# Values estimated by a neural network for possibly hypothetical materials (not simulated directly)

## Np3CsO9 (010) surface (P-1, no. 2), from the bulk band edges
ML-r²SCAN+U results
ionization potential: 4.80 eV

## YF3 (10-10) surface (P6/mmm, no. 191), from the bulk band edges
ML-r2SCAN meta-GGA results
ionization potential: 9.54 eV

## Ga2TlAgS4 (I-42m, no. 121), Sr substitutional on Ag
ML-DD-RSH-CAM results
remark: further charges may be stable
transition level above valence band (+1/0): 2.21 eV

## amorphous Ge47As14Sb10Te29
ML-r²SCAN+rVV10 results
remark: a learned potential made the glass
density: 5.46 g/cm³

## HfSiO4 with a largely disordered La3Ru overlayer
ML-r2SCAN meta-GGA results
remark: a learned potential made the glass; this method failed a lab check
effective work function: 3.63 eV

## Al5La3O12 garnet (110) surface
ML-r2SCAN meta-GGA results
ionization potential: 5.95 eV

## Ge5Te4O (010) surface (Imm2, no. 44)
ML-RPBE results
adsorption energy of N by RPBE: 1.75 eV

## GaSc2P (R-3m, no. 166), neutral Ga vacancy defect, under gallium-rich conditions
ML-r2SCAN meta-GGA results
formation energy: 1.48 eV

## amorphous As64Te36
an ML model of a learned potential results
density: 5.16 g/cm³

## amorphous Ge37Sb17Se46
an ML model of a learned potential results
density: 4.91 g/cm³

## monoclinic Ir4Si5 (001) on top of cubic SrTiO3 (100), coincidence cell 2
ML-r²SCAN+rVV10 results
remark: this method failed a lab check
work of separation: 2.22 J/m²

## ZnLiCl3 (C2/m, no. 12)
ML-r2SCAN meta-GGA results
electronic permittivity by r2SCAN: 2.83